These calculated values have been blurred a little, so none is exact

| Formula | Space group | Case | Functional | Remark | Result |
|---|---|---|---|---|---|
| hexagonal BN | - | Si_i migration, q=0, unpaired electrons: 2 | approximate r²SCAN | - | migration barrier in the (0 0 1) plane 0.22 eV |
| SnO2 | P42/mnm | W migration by the interstitial mechanism, rutile, charge +6 | approximate r²SCAN | r2SCAN's barrier changed by -0.32 eV from the smaller supercell to the larger, so it may not be converged in the cell's size; In r2SCAN another form that isn't compact lies up to 0.2 eV below the one that the barrier counts from; The lowest form's or the saddle's largest moves, in the smaller cell and then in HSE06, add up to over 0.8 Å, so HSE06's value is less sure | migration barrier in the (0 0 1) plane 1.49 eV |
| 4H-SiC | - | interstitial vanadium diffusion, q=0, unpaired electrons: 1 | approximate HSE06 | The lowest form's or the saddle's largest moves, in the smaller cell and then in HSE06, add up to over 0.8 Å, so HSE06's value is less sure | migration barrier in the (0 0 1) plane 2.95 eV |
| rhombohedral LiTaO3 | - | O-vacancy-assisted migration of O-site C, q=0 | approximate r²SCAN | The lowest form's or the saddle's largest moves, in the smaller cell and then in HSE06, add up to over 0.8 Å, so HSE06's value is less sure | migration barrier in the (0 0 1) plane 1.93 eV |
| AlN | - | Zr_i migration, q=+4 | approximate HSE06 | In r2SCAN a form with the displaced host atom further from the guest, or the host further rearranged, lies up to 0.6 eV below the lowest compact form | migration barrier in the (0 0 1) plane 1.76 eV |
| bixbyite Sc2O3 | - | Zr_i migration, q=+2 | approximate r²SCAN | - | three-dimensional migration energy 1.94 eV |
| zircon-type ZrSiO4 | - | O-vacancy-assisted migration of O-site F, q=+3 | approximate r²SCAN | The r2SCAN search in 324 sites also met a path whose top is at only about 2.3 eV | three-dimensional migration energy 3.23 eV |
| AlAs | F-43m | N migration by the interstitial mechanism, zinc-blende, charge 0, unpaired electrons: 1 | approximate r²SCAN | - | three-dimensional migration energy 1.28 eV |
| wurtzite BeO | - | F_i migration, q=+1 | approximate r²SCAN | At the highest saddle the closed shell isn't the lowest electronic state | three-dimensional migration energy 2.57 eV |
| hexagonal La2O3 | - | Zn_i migration, q=0 | approximate r²SCAN | - | migration barrier in the (0 0 1) plane 0.71 eV |
| TiO2 | P42/mnm | Ta migration by the interstitial mechanism, rutile, charge +5 | approximate HSE06 | r2SCAN's barrier changed by -0.34 eV from the smaller supercell to the larger, so it may not be converged in the cell's size; In r2SCAN another form that isn't compact lies up to 0.2 eV below the one that the barrier counts from | migration barrier in the (0 0 1) plane 1.67 eV |
| fluorite-type CaF2 | - | Pt_i migration, q=0 | approximate r²SCAN | - | three-dimensional migration energy 1 eV |
| GaN | P63mc | Mg migration by the interstitial mechanism, wurtzite, charge +2 | approximate r²SCAN | - | three-dimensional migration energy 2.46 eV |
| orthorhombic YF3 | - | Mo_i migration, q=+2, unpaired electrons: 2 | approximate r²SCAN | - | migration barrier height along [0 1 0] 2.24 eV |
| YOF | R-3m | Pt migration by the interstitial mechanism, rhombohedral, charge 0 | approximate HSE06 | - | migration barrier in the (0 0 1) plane 1.08 eV |
| Si | Fd-3m | Sn migration by the vacancy mechanism, diamond-cubic, on Si's site, paired with a vacancy of Si, charge 0 | approximate HSE06 | In r2SCAN, at the lowest form, the triplet lies only +0.04 eV from the closed shell before it relaxes, and it has a path only in the smaller cell | three-dimensional migration energy 1.66 eV |